# Predictions of a model fitted to DFT for real and hypothetical materials

[ML-r2SCAN] non-crystalline SiO2-Ta2O5-Sc2O3 (molar ratio 71:24.5:4.5) (remark: a learned potential made the glass): formation energy = -2.97 eV/atom
[ML-r2SCAN] amorphous Sb55Al45 oxynitride with 21% N (remark: a learned potential made the glass): formation energy = -1.93 eV/atom
[ML-r2SCAN] non-crystalline Si0.63La0.32Ti0.05O0.98N0.57 (remark: a learned potential made the glass): formation energy = -2.48 eV/atom
[ML-r2SCAN] non-crystalline Te0.76Sc0.18La0.06O1.3N0.39 (remark: a learned potential made the glass): formation energy = -1.58 eV/atom